Approximate values from a learned model for possibly hypothetical materials.

[ML-r²SCAN+U and HSE06] CsRb3Ni4Br9Cl3 (P21): summed IR intensity ΣI_IR = 1332 km/mol
[ML-r2SCAN] Hf₃Ni₄Sb₄ (I4̄2m): summed IR intensity ΣI_IR = 2157 km/mol